At the ML-DFT-r2SCAN level, a TiPt3/AlGaSb2(110) stack shows an interfacial energy σ of 0.17 J m-2.
According to ML-r2SCAN+rVV10, Ge2MgSe5 (No. 2) has a hole effective mass of 1.18 m₀.
According to ML-RPBE, the KPt4Te4 (100) surface (No. 97) has a DFT-RPBE adsorption energy E_ads of H of -0.12 eV.
At the ML-r2SCAN+rVV10 level, NiZn2Pd (P-3m1) shows a predicted VBM–CBM gap of 0.00 eV.
According to ML-r2SCAN+rVV10, Tl(0001) deposited on CoSi(110) (FeSi type) (remark: this method failed a lab check) has an ideal work of separation (W_sep) of 1.30 J m-2.
At the ML-r2SCAN+rVV10 level, the NiO8SrW2 (112) surface (No. 88) shows an ionization potential of 7.34 eV.
At the ML-DFT-r2SCAN level, K3Cd3Fe3TeO11 (Pnma) shows a formation energy from the elements of -1.51 eV per atom.
At the ML-HSE06 with spin–orbit coupling level, the interface of Al0.8125In0.1875P with GaAs on a (001) GaAs0.375P0.625 substrate (remark: this method failed a lab check) shows a valence band offset of In0.1875Al0.8125P with respect to GaAs of -1.07 eV.
At the ML-r2SCAN+rVV10 level, a neutral missing In atom (V_In) in AuInRh2 (No. 127) (In-rich) shows a defect formation enthalpy ΔHf of 3.15 eV.
At the ML-DFT-HSE06 level, a missing N atom (V_N) in Ge2N3Na (No. 36) (remark: further charges may be stable) shows an E(0/−1) - E_VBM of 2.90 eV.
At the ML-r2SCAN on a learned potential's paths level, Ge migration by the vacancy mechanism in Ac5Ge6 (Cmmm) (path: the easiest) shows an activation energy for migration of 0.91 eV.
According to ML-DFT-HSE06, Li2Mn3Cr3CuO13 (R3m) has a predicted VBM–CBM gap of 1.10 eV.
At the ML-r2SCAN+rVV10, quasi-harmonic to first order level, AuInS4Zn2 (No. 121) shows a mean linear thermal expansion coefficient at room temperature from r2SCAN of 6.4 10⁻⁶/K.
According to ML-r2SCAN with HSE06 band edges, a Zr2Si/AlN(0001) stack (remark: this method failed a lab check) has an Ec − EF at the interface of 2.48 eV.
At the ML-r2SCAN with HSE06 band edges level, a Mo3Ge/Si(100) stack, with Sb segregation (remark: this method failed a lab check) shows an Ec − EF at the interface of 0.45 eV.
According to ML-DFT-HSE06, SrLaCoRuO6 (Pc) has an ion-clamped dielectric constant of 5.67.